Estimated by a model fitted to DFT

With ML-predicted r2SCAN+rVV10, we obtain for Pm-3n Mo3Ge(111) on R3m Sb2TeSe2(0001) (remark: this method failed a lab check: work of separation) a separation work of 2.52 J m-2. With ML-predicted r2SCAN+rVV10, we obtain for tetragonal CrO₂(110) on top of cubic InP(110) (remark: this method failed a lab check: work of separation) a separation work of 1.02 J m-2. Calculations on the CuZn(110)–Sr-ended SrHfO₃(101) (orthorhombic perovskite structure) interface with ML-predicted r2SCAN+rVV10 (remark: this method failed a lab check: a work of adhesion's change between two substrates) yield an ideal work of separation (W_sep) of 1.05 J m-2. Calculations on P63/mcm Zr5Si3(0001) on P63/mmc Tc(0001) with ML-predicted r2SCAN+rVV10 yield a separation work of 4.26 J m-2. Calculations on Fm-3m Rh(111) on P63/mcm Sc5Si3(0001) with ML-predicted r2SCAN+rVV10 yield a separation work of 4.32 J m-2. Calculations on orthorhombic VB(111) on top of rhombohedral Y₂C(101̄4) with ML-predicted r2SCAN+rVV10 yield a separation work of 2.7 J m-2. With ML-predicted r2SCAN+rVV10, we obtain for hexagonal V₂AlC(101̄0) on top of face-centered cubic Ag(100) a separation work of 1.56 J m-2. With ML-predicted r2SCAN+rVV10, we obtain for hexagonal Ru(101̄0) on top of cubic CaTe(100) (remark: this method failed a lab check: work of separation) a separation work of 1.63 J m-2.